# Output of a DFT surrogate for possibly hypothetical materials (not first-principles results)

[ML-r2SCAN with HSE06 band edges] Bi2O2ICl (P4mm), V on Bi's site (remark: further charges may be stable): transition level above valence band (0/-1) = 2.15 eV
[ML-DD-RSH-CAM] olivine-type Ca2SiSe4, lithium-for-calcium substitution (remark: further charges may be stable): transition level above valence band (0/-1) = 0.96 eV
[ML-HSE06] Sc2GeTe4 (C2/m, monoclinic), magnesium-for-scandium substitution (remark: further charges may be stable): transition level above valence band (0/-1) = 0.00 eV
[ML-HSE06] Ba2Si5N8 (Pmn21, orthorhombic), potassium-for-barium substitution (remark: further charges may be stable): transition level above valence band (0/-1) = 0.56 eV
[ML-r2SCAN with HSE06 band edges] ZnP2 (P43212, tetragonal), silicon-for-phosphorus substitution (remark: further charges may be stable): transition level above valence band (0/-1) = 0.82 eV
[ML-r2SCAN with HSE06 band edges] Bi6HfO8(AsO4)2 (C2, monoclinic), oxygen self-interstitial (remark: further charges may be stable): transition level above valence band (0/-1) = 1.37 eV
[ML-r2SCAN+rVV10 with HSE06 band edges] TiSnO3 (P21/m, monoclinic), osmium-for-titanium substitution (remark: further charges may be stable): transition level above valence band (0/-1) = 1.97 eV
[ML-r2SCAN with HSE06 band edges] BeZnGe2As4 (I-4, tetragonal), iron-for-zinc substitution (remark: further charges may be stable): transition level above valence band (0/-1) = 0.90 eV
[ML-r2SCAN with HSE06 band edges] V2Ir2BiAs (Pm, monoclinic), vacancy on the iridium sublattice (remark: further charges may be stable): transition level above valence band (0/-1) = 0.72 eV
[ML-HSE06] CdSe (F-43m, cubic), nitrogen-for-selenium substitution (remark: further charges may be stable): transition level above valence band (0/-1) = 0.19 eV
[ML-r2SCAN with HSE06 band edges] FeP4 (P-1, triclinic), germanium-for-phosphorus substitution (remark: further charges may be stable): transition level above valence band (0/-1) = 0.64 eV
[ML-DD-RSH-CAM] Ag2InScSe4 (P1), Mg on In's site (remark: further charges may be stable): transition level above valence band (0/-1) = 0.14 eV
[ML-r2SCAN+rVV10 with HSE06 band edges] ScPSe3S (P-1), Br on Se's site (remark: further charges may be stable): transition level above valence band (0/-1) = 1.34 eV
[ML-r2SCAN with HSE06 band edges] Au3NbSe2S2 (Cmm2), S vacancy (remark: further charges may be stable): transition level above valence band (0/-1) = 1.59 eV
[ML-r2SCAN+rVV10 with HSE06 band edges] Al2Se3 (Fddd), N on Se's site (remark: further charges may be stable): transition level above valence band (0/-1) = 0.18 eV
[ML-r2SCAN+rVV10 with HSE06 band edges] Sr3Mg2As4S11 (P1, triclinic), nitrogen-for-sulfur substitution (remark: further charges may be stable): transition level above valence band (0/-1) = 0.71 eV
[ML-HSE06] Cu2GeTe2S (Cmc21, orthorhombic), antimony-for-tellurium substitution (remark: further charges may be stable): transition level above valence band (0/-1) = 0.05 eV
[ML-r2SCAN+rVV10 with HSE06 band edges] HgO (F-43m), Li on Hg's site (remark: further charges may be stable): transition level above valence band (0/-1) = 0.15 eV
[ML-HSE06] BiScO3 (Pnma), O vacancy (remark: further charges may be stable): transition level above valence band (0/-1) = 3.35 eV
[ML-r2SCAN with HSE06 band edges] HfO2 (Pca21, orthorhombic), zirconium-for-hafnium substitution (remark: further charges may be stable): transition level above valence band (0/-1) = 5.60 eV
[ML-r2SCAN with HSE06 band edges] Y4Zr3SnO14 (Cmme, orthorhombic), vacancy on the zirconium sublattice (remark: further charges may be stable): transition level above valence band (0/-1) = 1.47 eV
[ML-r2SCAN+rVV10 with HSE06 band edges] SeO2 (P63/mmc, hexagonal), iodine-for-selenium substitution (remark: further charges may be stable): transition level above valence band (0/-1) = 2.49 eV
[ML-HSE06] CsSnBi (P63mc, hexagonal), carbon-for-bismuth substitution (remark: further charges may be stable): transition level above valence band (0/-1) = 0.16 eV